Surrogate-model predictions

Pnma Cr₃C₂ (001) covered by I4/mcm Pt₃Ge (101) by estimated r²SCAN+rVV10 -> separation work 4.01 J/m2
Im-3m Na (100) covered by P4/mmm FeNi (101) by estimated r²SCAN+rVV10 -> separation work 1.26 J/m2
P-3m1 Sb2Te(0001) on Pnma LaBO3(011) by estimated r²SCAN+rVV10 (remark: this method failed a lab check: work of separation) -> separation work 0.29 J/m2
Cmc2₁ BaMgF₄ (010) covered by P-6m2 WC (10-10) by estimated r²SCAN+rVV10 (remark: this method failed a lab check: work of separation) -> separation work 0.41 J/m2
R-3c Ni₃C (01-12) covered by P6₃/mmc Dy (10-11) by estimated r²SCAN+rVV10 -> separation work 3.93 J/m2
Fm-3m CeO₂ (111) covered by Pnma YF₃ (101) by estimated r²SCAN+rVV10 -> separation work 0.91 J/m2
I4/mmm VNi₃ (101) covered by I4/mcm Zr₂Ni (211) by estimated r²SCAN+rVV10 -> separation work 4.89 J/m2
Pm-3n Nb₃Sn (100) covered by P4/nmm ZrSiS (001) by estimated r²SCAN+rVV10 -> separation work 1.65 J/m2
P-3m1 Co2AlSi2(0001) on P-6m2 TaN(10-11) by estimated r²SCAN+rVV10 -> separation work 3.58 J/m2
Pm-3m Ni₃Si (111) covered by Im-3m Ta (111) by estimated r²SCAN+rVV10 -> separation work 4.64 J/m2
P6₃/mmc Al₅C₃N (0001) covered by Im-3m Li (110) by estimated r²SCAN+rVV10 (remark: this method failed a lab check: work of separation) -> separation work 0.94 J/m2
F-43m ZnSe (110) covered by Fm-3m Rb₂PtCl₆ (110) by estimated r²SCAN+rVV10 -> separation work 0.19 J/m2
I-42d CuAlS₂ (110) covered by P-1 In₄Sn₃O₁₂ (100) by estimated r²SCAN+rVV10 -> separation work 1.02 J/m2
Pm-3m Ni3Si(110) on Pn-3m Cu2O(110) by estimated r²SCAN+rVV10 (remark: this method failed a lab check: work of separation) -> separation work 3.07 J/m2
Fm-3m GeTe (100) covered by Im-3m W (100) by estimated r²SCAN+rVV10 (remark: this method failed a lab check: work of separation) -> separation work 3.5 J/m2
Pnma SrZnO₂ (100) covered by P-6m2 GaSe (0001) by estimated r²SCAN+rVV10 -> separation work 0.27 J/m2
Pm-3n Nb3Au(100) on Fm-3m Al(111) by estimated r²SCAN+rVV10 -> separation work 3.41 J/m2
I4/mcm Zr₂Ni (211) covered by Fm-3m Au (111) by estimated r²SCAN+rVV10 -> separation work 3.99 J/m2
P6₃/mmc Pr (0001) covered by I4/mmm TiAl₃ (001) by estimated r²SCAN+rVV10 -> separation work 2.57 J/m2
P-6m2 WN(10-10) on R-3m RbHoSe2(10-14) by estimated r²SCAN+rVV10 (remark: this method failed a lab check: work of separation) -> separation work 0.52 J/m2
F-43m HfPdSn (110) covered by P4/mmm FePt (100) by estimated r²SCAN+rVV10 (remark: this method failed a lab check: work of separation) -> separation work 3.44 J/m2
P6₂22 TaGe₂ (10-10) covered by Fm-3m Al (111) by estimated r²SCAN+rVV10 -> separation work 2.51 J/m2
Pbam Y₄C₅ (110) covered by Fm-3m NbC (100) by estimated r²SCAN+rVV10 -> separation work 1.85 J/m2
Li(110) on HfO2(110) (polar orthorhombic hafnia structure) by estimated r²SCAN+rVV10 (remark: this method failed a lab check: a work of adhesion's change between two substrates) -> ideal work of separation (W_sep) 1.61 J/m2